# Output of a DFT surrogate for real and hypothetical materials (not calculations)

[ML-HSE06] ZnGeAsP in Cc, No. 9, hydrogen substitutional on germanium (remark: further charges may be stable): transition level above valence band (+1/0) = 0.9 eV
[ML-r2SCAN] Ti₂NbO₅N in P2₁/c, No. 14: hole mass = 2.9 m_e
[an ML model of a learned potential] a-Ge₀.₄₈As₀.₁₄Te₀.₁₄Se₀.₂₄: density = 4.9 g/cm³
[ML-HSE06] Zr₄Zn₃CdBi₈O₂₄ in P-1, No. 2, oxygen-site vacancy (remark: further charges may be stable): transition level above valence band (0/-1) = 3.4 eV
[ML-r2SCAN+rVV10] amorphous Hf53Si37Zr10 oxynitride with 36% N (remark: a learned potential made the glass): formation energy = -2.7 eV/atom
[ML-r2SCAN] Ta₂MoN₃(10-10) in P-62m, No. 189: work function = 4.6 eV
[ML-HSE06 + SOC] junction between InGaN (31.25% In) and Cd₀.₄₃₇₅Mg₀.₅₆₂₅S₀.₃₇₅Se₀.₆₂₅, coherently strained to (001)-oriented InP (remark: this method failed a lab check): electron barrier from the first layer into the second = 0.7 eV
[ML-r2SCAN] Rb₂Cu₇Nb₃Te₁₂ in Imm2, No. 44: shear modulus = 11 GPa
[ML-r2SCAN] YS₂(010) in Pnma, No. 62: surface energy = 0.6 J/m²
[ML-r2SCAN+rVV10] a-C₄H (density 3.081 g/cm³) (remark: a learned potential made the glass): Young's modulus = 682 GPa
[ML-HSE06, on the structure from r2SCAN+U] LaAlO₃ in P-1, No. 2: electronic permittivity in HSE06 = 3.3
[an ML model of the study of adsorption in HSE06+D4 (starting from r2SCAN's structures)] BaZn(100) in Pm-3m, No. 221: adsorption energy of CO by HSE06+D4 = -1.2 eV
[ML-r2SCAN with HSE06 band edges] ScAu/GaN(10-10) (remark: this method failed a lab check): electron barrier = 0.6 eV
[an ML model of a learned potential] a-Ta₀.₉₄Mg₀.₀₆O₂.₄₁: density = 6.1 g/cm³
[ML-r2SCAN+rVV10] amorphous Ge68Ca32 oxide (remark: a learned potential made the glass): formation energy = -2.2 eV/atom
[ML-r2SCAN] Al5B3 in I4/mcm: mean linear thermal expansion at 300 K = 12 ppm/K
[ML-r2SCAN] Be₄Cu₄SiC₅ in Cm, No. 8: mean linear thermal expansion at 300 K = 8 ppm/K
[ML-HSE06 on a learned potential's paths] BaY2O4 in Pnma, Ba migration by the interstitial mechanism, charge: 2, path: the easiest: migration barrier = 1.1 eV
[ML-r2SCAN+rVV10] Rb₃TaPo₂S₂ in Fmm2, No. 42, neutral tantalum-site vacancy, under tantalum-rich conditions: formation energy = 3.9 eV
[ML-r2SCAN] AuRe/a-SiO₂ (remark: a learned potential made the glass; this method failed a lab check): effective work function = 4.5 eV
[an ML model of the study of a defect (r2SCAN, against HSE06's band edges, with one trapped carrier's self-interaction removed)] Ca₃Al₃SbSi₂O₁₄ in P321, No. 150, interstitial hydrogen (remark: further charges may be stable): defect's formation energy in mid-gap, under the growth that favours it = 0.7 eV
[an ML model of a dielectric-dependent hybrid + SOC] junction between AgTa₀.₇₅Nb₀.₂₅O₃ and Ba₀.₅Sr₀.₅Zr₀.₂₅Ti₀.₇₅O₃, coherently strained to (001)-oriented K₀.₅Ag₀.₅NbO₃ (remark: this method failed a lab check): hole barrier from the first layer into the second = 0.5 eV
[ML-r2SCAN] Fe₀.₈₁Zn₀.₀₃P₀.₁₆ metallic glass (remark: a learned potential made the glass): formation energy = -0.1 eV/atom
[ML-r2SCAN+rVV10 with HSE06 band edges] cubic Ta(100)/hexagonal MoTe₂(0001) Schottky contact (remark: this method failed a lab check): electron barrier = 0.4 eV